Neural-network predictions for possibly hypothetical materials (not simulated directly).

We ran ML-r²SCAN on monoclinic AlCdNaP<sub>2</sub> (P2/m) and found that its hole polaron binding energy is 35 meV.

When triclinic Ti<sub>2</sub>RbO<sub>4</sub> (P-1) is calculated with ML-r²SCAN, the hole polaron binding energy is 282 meV.

We ran ML-r²SCAN+rVV10 and r²SCAN on monoclinic ScAgBaTe<sub>3</sub> (P2<sub>1</sub>/m) and found that its hole polaron binding energy is 21 meV.

When orthorhombic CsSiTiS<sub>2</sub> (Pcca) is calculated with ML-r²SCAN+rVV10 and r²SCAN, the hole polaron binding energy is 59 meV.